Estimates, from a fitted model

ML-estimated enthalpy of formation [eV per atom]
Li4CuO3 (Cc) is -1.8
Ga4O (Pm-3m) is -0.56
NaCeS2 (R-3m) is -2.1
Al3Gd3S12Sc2 is -1.9
Ni2Pd is -0.03
K4Na3 (Cmcm) is 0.00
AlRh3 (Pm-3m) is -0.52
CoBr3 (cobalt(III) bromide) is -0.59
ZrI4 (zirconium tetraiodide) is -1.0
Ga4IrSe8 is -0.67
Sr3S2F18 is -2.9
Cu0.162Ag0.018HfSe2 is -1.3
La2Ag4Se5 is -1.1
AlSbF8 is -2.8
Zr0.87Ti0.13Te2 is -1.0
PN (phosphorus mononitride) is -0.02
Cs10Se2Cl4O7 is -1.8
Mg2Ni7 (C2/m) is -0.14
Zr2In5 (P4/mbm) is -0.39
Eu3LaO6 is -3.5
Ti0.94V0.06CoO2.992 (R-3c) is -2.5
NiPdO4 is -0.60
Te2Pb is -0.25
TaTi is -0.02
Mn3B2 (Pnma) is -0.38
Ta3O is -1.0
SrNaPO4 (Pna2_1) is -3.0
Hf5Pb3 is -0.36
KCuS is -0.9
Mg3Se4 (C2/m) is -1.2
Y3In2Cu15O22 is -1.4
Ag3AsSe4 is -0.11